Values estimated by a neural network.

Calculations on the Ca4Hg3As (100) surface (I4/mmm, No. 139) with ML-r2SCAN yield a ΔE_OOH* (r2SCAN) of 1.54 eV. With an ML model of the study of a defect (r2SCAN+rVV10, against HSE06's band edges), we obtain for a substitutional Ni impurity at the In site (Ni(In)) in InGa2As3 (Cc, No. 9) (remark: further charges may be stable) a mid-gap defect formation energy in the most favourable chemical-potential limit of 1.42 eV. With ML-r2SCAN with HSE06 band edges, we obtain for a Na vacancy (V(Na)) in Na2O (Pnma, No. 62) (remark: further charges may be stable) an ε(0/-) − E_v of 1.07 eV. With ML-r2SCAN, we obtain for SnONH (R3m, No. 160) (remark: without LO-TO splitting) a top zone-centre optical mode of 3130 cm⁻¹. Calculations on a native Ba interstitial (Ba(i)) in BaAs (P-6m2, No. 187) with ML-DD-RSH-CAM (remark: further charges may be stable) yield an ε(+/0) − E_v of 0.85 eV. With ML-r2SCAN+rVV10, we obtain for a-B0.7N0.3 (density 2.382 g/cm³) (remark: a learned potential made the glass) a per-atom formation energy of -0.41 eV atom⁻¹. With ML-r2SCAN+rVV10, we obtain for cubic strontium fluoride (110) covered by cubic aluminum phosphide (100) (remark: this method failed a lab check) an interface separation energy of 1.17 J/m^2. Calculations on the CuSe (0001) surface (P-3m1, No. 164) with ML-r2SCAN yield a surface energy per unit area of 0.12 J/m^2.